Machine-learning estimates, not calculations

3C-CSi, vacancy-mediated vanadium diffusion on the C sublattice, +1 charge state; ML-estimated r2SCAN meta-GGA; migration barrier: 5.45 eV
BN in P63/mmc, Nb migration by the interstitial mechanism, hexagonal, charge +2; estimated HSE06 hybrid DFT; migration barrier: 0.63 eV
zincblende SeZn, Zr hopping between interstitial positions, +2 charge state; ML-estimated r2SCAN meta-GGA; migration barrier: 1.46 eV
zincblende GaP, Pd hopping between interstitial positions, +2 charge state; ML-r2SCAN meta-GGA; migration barrier: 0.78 eV
GaN in P63mc, Mo migration by the vacancy mechanism, wurtzite, on Ga's site, paired with a vacancy of Ga, charge 0; estimated r2SCAN meta-GGA; migration barrier: 2.91 eV
GeO2 in P42/mnm, Mo migration by the interstitial mechanism, rutile, charge +1; ML-predicted r2SCAN meta-GGA; migration barrier: 1.48 eV
rocksalt MgO, migration of the Re_Mg–v_Mg pair, neutral; surrogate r2SCAN meta-GGA; migration barrier: 3.06 eV
rutile O2Sn, Fe hopping between interstitial positions, +1 charge state; surrogate r2SCAN meta-GGA; migration barrier: 0.36 eV
diamond-cubic Ge, vanadium hopping between interstitial positions, neutral; ML-predicted HSE06 hybrid DFT; migration barrier: 0.87 eV
zincblende CdTe, F hopping between interstitial positions, -1 charge state; ML-estimated HSE06 hybrid DFT; migration barrier: 0.9 eV
orthorhombic F3Y, Cu hopping between interstitial positions, +2 charge state; ML-predicted r2SCAN meta-GGA; migration barrier: 1.56 eV
bulk 2H-Se2W, Cu hopping between interstitial positions, +1 charge state; surrogate HSE06 hybrid DFT; migration barrier: 0.48 eV
fluorite-type CaF2, migration of the Re_Ca–v_Ca pair, -2 charge state; ML-predicted r2SCAN meta-GGA; migration barrier: 2.62 eV
In2O3 in Ia-3, Ge migration by the interstitial mechanism, bixbyite, charge +4; ML-r2SCAN meta-GGA; migration barrier: 1.55 eV
tetragonal O2Zr, Pt hopping between interstitial positions, +2 charge state; estimated r2SCAN meta-GGA; migration barrier: 2.43 eV
bulk 2H-S2W, As hopping between interstitial positions, +1 charge state; ML-predicted r2SCAN meta-GGA; migration barrier: 0.92 eV